* lithium(110) on a dinickel silicide (101) substrate: ML-r2SCAN+rVV10 (remark: this method failed a lab check) work of separation W_sep 2.46 J/m2
* potassium(110) on a platinum silicide (011) substrate: ML-r2SCAN+rVV10 (remark: this method failed a lab check) work of separation W_sep 1.42 J/m2
* Ag(001) on SrMoO4(001) (scheelite structure): ML-r2SCAN+rVV10 (remark: this method failed a lab check) work of separation W_sep 0.52 J/m2
* yttrium(0001) on a lithium tantalate (11−20) substrate: ML-r2SCAN+rVV10 (remark: this method failed a lab check) work of separation W_sep 2.50 J/m2
* nickel(111) on a vanadium disilicide (0001) substrate: ML-r2SCAN+rVV10 (remark: this method failed a lab check) work of separation W_sep 4.62 J/m2
* W(110) on ZnTiO3(10−14) (ilmenite structure): ML-r2SCAN+rVV10 (remark: this method failed a lab check) work of separation W_sep 2.08 J/m2
* tungsten(110) on a scandium disilicate (110) substrate: ML-r2SCAN+rVV10 (remark: this method failed a lab check) work of separation W_sep 1.36 J/m2
* Cu3Au(111) on a tantalum monoboride (101) substrate: ML-r2SCAN+rVV10 (remark: this method failed a lab check) work of separation W_sep 3.36 J/m2
* Al(111) on NbO(110) (niobium monoxide structure): ML-r2SCAN+rVV10 (remark: this method failed a lab check) work of separation W_sep 2.69 J/m2
* cerium(001) on a baddeleyite-structured zirconia(001) substrate: ML-r2SCAN+rVV10 (remark: this method failed a lab check) work of separation W_sep 2.09 J/m2
* Nb(110) on BN(0001) (layered boron nitride structure): ML-r2SCAN+rVV10 (remark: this method failed a lab check) work of separation W_sep 0.65 J/m2
* nickel(111) on a lithium chloride (110) substrate: ML-r2SCAN+rVV10 (remark: this method failed a lab check) work of separation W_sep 0.68 J/m2